Predictions of a model fitted to DFT for real and hypothetical materials

Within ML-r2SCAN+rVV10 with HSE06 band edges, zinc incorporated on the aluminum sublattice in InAlTe3 (No. 9) (remark: further charges may be stable) is found to have a transition level above valence band (0/-1) of 0.1 eV.
Carbon incorporated on the selenium sublattice in GeSe2 (No. 43) was studied in ML-hybrid DFT (HSE06) (remark: further charges may be stable), where its transition level above valence band (0/-1) equals 1.4 eV.
Y on Ba's site in BaMg2Hf2O7 (I4/mmm) was studied in ML-DD-RSH-CAM (remark: further charges may be stable), where its transition level above valence band (0/-1) equals 6.4 eV.
Within ML-r2SCAN with HSE06 band edges, a vacancy on the potassium sublattice in KCdP (No. 194) (remark: further charges may be stable) is found to have a transition level above valence band (0/-1) of 0.0 eV.
A barium antisite on the lanthanum site in Ba2LaPaAs4 (No. 10) was studied in ML-r2SCAN+rVV10 with HSE06 band edges (remark: further charges may be stable), where its transition level above valence band (0/-1) equals 0.0 eV.
Nitrogen incorporated on the sulfur sublattice in Ag2MgGeS4 (No. 82) was studied in ML-DD-RSH-CAM (remark: further charges may be stable), where its transition level above valence band (0/-1) equals 1.2 eV.
Within ML-DD-RSH-CAM, a vacancy on the sulfur sublattice in Tl5Sb2S4F9 (No. 71) (remark: further charges may be stable) is found to have a transition level above valence band (0/-1) of 2.6 eV.
Within ML-hybrid DFT (HSE06), interstitial O in NaYP4O12 (P21/c) (remark: further charges may be stable) is found to have a transition level above valence band (0/-1) of 2.9 eV.
A vacancy on the nitrogen sublattice in C2H5N3OS (No. 14) was studied in ML-r2SCAN+rVV10 with HSE06 band edges (remark: further charges may be stable), where its transition level above valence band (0/-1) equals 3.2 eV.
Within ML-hybrid DFT (HSE06), silicon incorporated on the arsenic sublattice in MgZnGe2As4 (No. 82) (remark: further charges may be stable) is found to have a transition level above valence band (0/-1) of 0.2 eV.
Within ML-hybrid DFT (HSE06), carbon incorporated on the oxygen sublattice in Li3Ta3SnN2O12 (No. 160) (remark: further charges may be stable) is found to have a transition level above valence band (0/-1) of 2.3 eV.
Nickel incorporated on the copper sublattice in YCuSe2 (No. 12) was studied in ML-hybrid DFT (HSE06) (remark: further charges may be stable), where its transition level above valence band (0/-1) equals 1.4 eV.
Se vacancy in SSe (P1) was studied in ML-DD-RSH-CAM (remark: further charges may be stable), where its transition level above valence band (0/-1) equals 1.6 eV.
Within ML-r2SCAN+rVV10 with HSE06 band edges, P on S's site in Si2Se3S (Cm) (remark: further charges may be stable) is found to have a transition level above valence band (0/-1) of 1.7 eV.
Within ML-r2SCAN+rVV10 with HSE06 band edges, carbon incorporated on the aluminum sublattice in ordered Ga0.5Al0.5Sb (No. 160) (remark: further charges may be stable) is found to have a transition level above valence band (0/-1) of 0.6 eV.
Within ML-r2SCAN+rVV10 with HSE06 band edges, nitrogen incorporated on the sulfur sublattice in SiS2 (No. 14) (remark: further charges may be stable) is found to have a transition level above valence band (0/-1) of 1.3 eV.
Si on Ge's site in Ge2SeS (Pmc21) was studied in ML-DD-RSH-CAM (remark: further charges may be stable), where its transition level above valence band (0/-1) equals 1.4 eV.
S on P's site in Mg3Al2P4 (C2/c) was studied in ML-r2SCAN with HSE06 band edges (remark: further charges may be stable), where its transition level above valence band (0/-1) equals 2.1 eV.
Within ML-r2SCAN with HSE06 band edges, Li on Sr's site in Sr7Zr(BO3)6 (R-3) (remark: further charges may be stable) is found to have a transition level above valence band (0/-1) of 1.7 eV.
Within ML-DD-RSH-CAM, C on Sb's site in Li3SbO4 (P2/c) (remark: further charges may be stable) is found to have a transition level above valence band (0/-1) of 3.4 eV.
Within ML-r2SCAN with HSE06 band edges, oxygen incorporated on the fluorine sublattice in Mg2NF (No. 227) (remark: further charges may be stable) is found to have a transition level above valence band (0/-1) of 1.0 eV.
Within ML-r2SCAN with HSE06 band edges, interstitial O in InVO4 (Cmcm) (remark: further charges may be stable) is found to have a transition level above valence band (0/-1) of 3.1 eV.
A vacancy on the phosphorus sublattice in CaY2Be2P4ON10 (No. 100) was studied in ML-hybrid DFT (HSE06) (remark: further charges may be stable), where its transition level above valence band (0/-1) equals 2.3 eV.
Within ML-r2SCAN with HSE06 band edges, a vacancy on the sodium sublattice in Na2GeOSe2 (No. 36) (remark: further charges may be stable) is found to have a transition level above valence band (0/-1) of 0.9 eV.